According to ML-r2SCAN+U, Sr3Ti5O12 [C2/c] has an effective mass of electrons of 5.2 m₀.
According to ML-r2SCAN+rVV10, RbAgOsCl6 [P1, #1] has an effective mass of holes of 4.6 m₀.
At the ML-r2SCAN+rVV10 level, the B (01-12) [R-3m]/AgYTe2 (001) [P-421m] interface (remark: this method failed a lab check) shows a work of separation of 1.52 J m-2.
According to ML-r2SCAN with HSE06's shift, a-Sn0.67Zn0.2W0.13O1.93 (remark: a learned potential made the glass; this method failed a lab check) has a predicted Eg (Tauc) of 3.00 eV.
At the ML-r2SCAN+rVV10 level, a-Al0.86Sn0.14O1.57 (remark: a learned potential made the glass) shows a density of 3.88 g/cc.
At the ML-r2SCAN+rVV10 level, a-Si0.56B0.36Ba0.08O1.74 (remark: a learned potential made the glass) shows an elastic modulus (E) of 44.4 GPa.
At the ML-r2SCAN level, La2YSc [P4mm, #99] shows a plasma frequency ωp of 2.82 eV.
At the ML-r2SCAN level, ZnSiO2 [Ima2, #46] shows an ion-clamped dielectric constant (r²SCAN) of 4.14.
According to an ML model of a learned potential, a-Ge31S69 has a density of 2.34 g/cc.
At the ML-r2SCAN level, ZrRuZn4 [F-43m, #216] (absolute temperature 300 K) shows a κ_lat without phonon-isotope scattering of 6.8 W m-1 K-1.
According to ML-HSE06 with spin–orbit coupling, In0.625Ga0.375As0.6875P0.3125/In0.25Al0.75As0.875P0.125, (001) orientation, at the in-plane lattice constant of GaAs0.375Sb0.625 (remark: this method failed a lab check) has a valence-band edge of In0.625Ga0.375As0.6875P0.3125 above that of In0.25Al0.75As0.875P0.125 of 0.22 eV.
According to ML-r2SCAN, the (0 1 0) surface of SrRhCu3 [Cmcm, #63] has a surface formation energy of 1.01 J m-2.
According to ML-r2SCAN, Ca2SiO4 [Fddd, #70] has a total (electronic + ionic) dielectric constant of 8.5.
At the ML-r2SCAN level, the (11-20) surface of SrPt2Zn3 [P6/mmm, #191] shows a N adsorption energy (r2SCAN) of 0.41 eV.
According to ML-r2SCAN+rVV10 with HSE06 band edges, TiH2 (101) [I4/mmm]/C (100) [Fd-3m] (remark: this method failed a lab check) has a Schottky barrier height for electrons of 4.30 eV.
According to ML-r2SCAN+rVV10 with HSE06 band edges, V_In in Y4In2S9 [P-3c1, #165] (at the defect's most favorable μ limit) (remark: further charges may be stable) has a defect formation energy with EF halfway between the VBM and CBM of 2.26 eV.
According to ML-HSE06, K2Co3AlF12 [R-3m, #166] has a predicted E_gap of 0.15 eV.
According to ML-r2SCAN, Cd8Zn3OsTe12 [Pnna, #52] has a predicted E_gap of 0.57 eV.
At the ML-r2SCAN level, amorphous Si58H42 at 2.146 g/cm³ (remark: a learned potential made the glass) shows a static dielectric constant ε0 of 12.1.
According to ML-r2SCAN, the (1 0 1) surface of NbMoN [P4/nmm, #129] has a surface formation energy of 2.85 J m-2.
At the ML-r2SCAN level, Nb4Mo11B20 [Immm, #71] shows a plasma frequency ωp of 5.13 eV.
At the ML-r2SCAN+rVV10 with HSE06 band edges level, C2/m TaAs2(100) on C2/c PrNbO4(22-1) (remark: this method failed a lab check; 4f levels left out) shows a Schottky barrier height for electrons of 1.47 eV.
At the ML-HSE06 with spin–orbit coupling level, Zn0.25Cd0.5Mg0.25S/In0.5Ga0.5P, (001) orientation, at the in-plane lattice constant of In0.3125Ga0.6875P (remark: this method failed a lab check) shows a valence-band edge of Zn0.25Cd0.5Mg0.25S above that of In0.5Ga0.5P of -1.19 eV.
According to ML-r2SCAN+rVV10, the BeS (100) [F-43m]/CuBS2 (103) [I-42d] interface (remark: this method failed a lab check) has a work of separation of 1.10 J m-2.
According to ML-HSE06, As on O's site in BaCO3 [Pnma] (remark: further charges may be stable) has an acceptor ionization energy (0/-) of 3.55 eV.
At the ML-r2SCAN level, amorphous Fe65B22Si13 (remark: a learned potential made the glass) shows a density of 6.81 g/cc.
At the ML model of a dielectric-dependent hybrid with spin–orbit coupling level, β-AlGaO3/β-Al0.5In0.25Ga1.25O3 on β-Al0.75Ga1.25O3(−201) (remark: this method failed a lab check) shows a valence-band edge of β-AlGaO3 above that of β-Al0.5In0.25Ga1.25O3 of -0.41 eV.
According to ML-r2SCAN+rVV10 with HSE06 band edges, Mo (100) [Im-3m]/SrSi6N8 (010) [Imm2] (remark: this method failed a lab check) has a Schottky barrier height for electrons of 2.13 eV.
According to ML-r2SCAN+rVV10, the Th2N2Te (102) [I4/mmm]/InAs (111)A [F-43m] interface (remark: this method failed a lab check) has a work of separation of 0.98 J m-2.
At the ML-r2SCAN+rVV10 with HSE06 band edges level, MoS2 monolayer on a V (110) electrode (remark: this method failed a lab check) shows a Schottky barrier height for electrons of 0.90 eV.
At the ML-RPBE level, the (1 1 1) surface of Ba2Al2Mo2Ir2C [Cmmm, #65] shows a DFT-RPBE adsorption energy E_ads of N of -1.11 eV.
At the ML-r2SCAN+rVV10 level, Fm-3m TaC(100) on Cmc21 Mg2PN3(100) (remark: this method failed a lab check) shows a work of separation of 1.20 J m-2.